ML-HSE06 predicts that Y2NiMnO6 (yttrium nickel manganese oxide) (space group #148) has an electronic part of the relative permittivity (εel) of 5.43.
ML-r2SCAN+rVV10 with HSE06 band edges predicts that the hexagonal TaB2 (10-11)/tetragonal ZnIn2Te4 (100) contact (remark: this method failed a lab check) has an n-type barrier height of 0.76 eV.
ML-r2SCAN+rVV10 gives La and Sn on each other's sites in LaGa3Sn4Bi10W2 (space group #10) (charge: 0) an energy cost of swapping two nearby atoms of 0.78 eV.
ML-r2SCAN+rVV10 with HSE06 band edges predicts that interstitial S in Ba3In2P4 (space group C2/c) (in the growth that favours it most) (remark: further charges may be stable) has a midgap formation energy of 1.44 eV.